Estimates from a network trained on simulations for possibly hypothetical materials.

Calculations on intermetallic Cu$_{8}$Ag$_{3}$ (C2/m, #12) with ML-r2SCAN meta-GGA yield an interband imaginary permittivity ε″ at 0.5 eV of 24.0.
Calculations on UIn2Cl6 (P21/c, no. 14) with ML-r²SCAN+U+rVV10 shifted to the HSE06 gap yield a refractive index n$_{c}$ at 589 nm of 1.95.
Calculations on a film of Fe (110) on La-terminated La$_{2}$SiO$_{5}$ (010) with ML-r²SCAN+rVV10 (remark: this method failed a lab check) yield a work of adhesion (limited to the metal's work of cohesion) of 1.26 J m⁻².
With ML-r2SCAN meta-GGA, we obtain for AgRhSiS$_{4}$ (Imma, #74) an inverse volume compressibility of 103 GPa.
Calculations on intermetallic La$_{4}$LuTiZn$_{6}$ (Imma, #74) with ML-r2SCAN meta-GGA yield a longitudinal wave velocity of 3.66 km/s.
Calculations on CaAl$_{2}$Zn$_{2}$Cu$_{5}$Ge (I4mm, #107) with ML-r2SCAN meta-GGA yield an elastic stiffness C11 of 163 GPa.
Calculations on LaMg (100) [Pm$\bar{3}$m] with a WC (10$\bar{1}$0) [P$\bar{6}$m2] overlayer with ML-r²SCAN+rVV10 yield a Φ(film) − Φ(substrate) of 2.98 eV.
With ML-r2SCAN meta-GGA, we obtain for the potassium scandium selenide KSc$_{3}$Se$_{4}$ (R$\bar{3}$m, #166) a root-mean-square Fermi velocity of 4.30 ×10⁵ m/s.
With ML-r2SCAN meta-GGA, we obtain for the strontium aluminum silicide SrAlSi (P$\bar{6}$m2, #187) an imaginary permittivity ε″ at 633 nm of 7.5.
With ML-r²SCAN+U, we obtain for Cr4Be3NbF24 (C2/c) a spacing of the two lowest conduction bands in the spin channel of the CBM of 0.01 eV.
Calculations on the sodium terbium oxide NaTbO$_{2}$ (R$\bar{3}$m, #166) with ML-r2SCAN meta-GGA yield a first moment of the normalized phonon density of states of 271 1/cm.
With ML-r2SCAN meta-GGA, we obtain for the yttrium zinc silicide Y$_{2}$Zn$_{16}$Si (R3m, #160) an interband imaginary permittivity ε″ at 1 eV of 43.3.
Calculations on ZnCdGe$_{2}$O$_{6}$ (C2/c, #15) with ML-r2SCAN meta-GGA yield a highest Γ-point LO phonon wavenumber of 881 1/cm.
With ML-r2SCAN meta-GGA, we obtain for the cobalt calcium indium nitride Co$_{2}$Ca$_{2}$In$_{2}$N (I4$_{1}$/amd, #141) an imaginary permittivity ε″ at 633 nm of 16.5.
Calculations on the Ga$_{0.8125}$In$_{0.1875}$As/Ga$_{0.8125}$Al$_{0.1875}$As interface on a (110) InP substrate with ML-HSE06 with spin–orbit coupling yield an estimated bandgap of the second layer of 0.75 eV.
Calculations on intermetallic Sc$_{9}$Ir$_{9}$Pd$_{6}$Rh$_{2}$ (P$\bar{3}$m1, #164) with ML-r2SCAN meta-GGA yield a Young's modulus (Y) of 198 GPa.